Predictions of a model fitted to DFT for known or invented materials (not first-principles results)

ML-r²SCAN run on amorphous 58.1Y2O3·29.1HfO2·12.8Al2O3 (remark: a learned potential made the glass) finished: static dielectric constant ε0 = 17.6
ML-r²SCAN run on a-Co7P5Se62S26 (remark: a learned potential made the glass) finished: static dielectric constant ε0 = 7.9
ML-r²SCAN run on amorphous B95Si5 oxide (remark: a learned potential made the glass) finished: static dielectric constant ε0 = 3.64
ML-r²SCAN run on amorphous 77Nb2O5·20Ta2O5·3La2O3 (remark: a learned potential made the glass) finished: static dielectric constant ε0 = 23.1
ML-r²SCAN run on amorphous 28.2B2O3·37.2WO3·34.6SiO2 (remark: a learned potential made the glass) finished: static dielectric constant ε0 = 5.44
ML-r²SCAN run on amorphous 46.8SiO2·26.6BaO·20.2ZrO2·6.4Al2O3 (remark: a learned potential made the glass) finished: static dielectric constant ε0 = 10.0
ML-r²SCAN run on a-Si0.66Y0.19B0.15O1.052N0.518 (remark: a learned potential made the glass) finished: static dielectric constant ε0 = 7.9
ML-r²SCAN run on amorphous 85.1ZrO2·14.9Y2O3 (remark: a learned potential made the glass) finished: static dielectric constant ε0 = 22.7
ML-r²SCAN run on amorphous 76.5SiO2·20.4Sc2O3·3.1Al2O3 (remark: a learned potential made the glass) finished: static dielectric constant ε0 = 7.40
ML-r²SCAN run on a-Ge48As7Se32S13 (remark: a learned potential made the glass) finished: static dielectric constant ε0 = 19.0
ML-r²SCAN run on amorphous 36ZnO·33SnO2·31GeO2 (remark: a learned potential made the glass) finished: static dielectric constant ε0 = 12.4
ML-r²SCAN run on amorphous Bi44Se35Pb21 oxide (remark: a learned potential made the glass) finished: static dielectric constant ε0 = 19.9
ML-r²SCAN run on amorphous 51.2HfO2·19Al2O3·20.2GeO2·9.5ZrO2 (remark: a learned potential made the glass) finished: static dielectric constant ε0 = 14.0
ML-r²SCAN run on amorphous In33Sn28Zn21Ti18 oxide (remark: a learned potential made the glass) finished: static dielectric constant ε0 = 17.1
ML-r²SCAN run on a-Hf0.54Al0.25Zr0.21O1.582N0.195 (remark: a learned potential made the glass) finished: static dielectric constant ε0 = 18.9
ML-r²SCAN run on amorphous 60.7SnO2·27SiO2·12.4K2O (remark: a learned potential made the glass) finished: static dielectric constant ε0 = 9.9